# Neural-network predictions for materials that may not exist (not calculations)

We ran ML-DFT (r2SCAN) on the (100) surface of cubic Mn23C6 (manganese carbide) in Fm-3m and found that its work function is 4.03 eV.
We ran ML-r²SCAN+U on triclinic MnCr3Ni2O12 (manganese chromium nickel oxide) in P-1 and found that its mean electron effective mass is 7.8 electron masses.
We ran ML-r²SCAN+rVV10 with HSE06 band edges on Cu(111) on BaSO4(100) (baryte structure) and found that its electron barrier is 3.33 eV.
When trigonal GdCrSeO6 in P-31c is calculated with ML-r²SCAN+U, the mean electron effective mass is 1.63 electron masses.